# A fitted model's guesses for real and hypothetical materials (not first-principles results)

ML-r²SCAN+rVV10 predicts that amorphous Zr48Hf40Si12 oxide (remark: a learned potential made the glass) has a density (d) of 6.71 g/cc.

ML-r2SCAN predicts that amorphous Fe$_{76}$W$_{18}$B$_6$ (remark: a learned potential made the glass) has a density (d) of 10.33 g/cc.

ML-r²SCAN+rVV10 predicts that amorphous Hf$_{0.71}$Sr$_{0.21}$B$_{0.08}$O$_{0.751}$N$_{0.666}$ (remark: a learned potential made the glass) has a density (d) of 8.13 g/cc.

ML-r²SCAN+rVV10 predicts that amorphous 24.2Al$_2$O$_3$–29.8MgO–28.6SiO$_2$–17.4TiO$_2$ (mol%) (remark: a learned potential made the glass) has a density (d) of 3.01 g/cc.